ML-r²SCANh gives GaLaO2 (R3) an electronic permittivity of 6.47.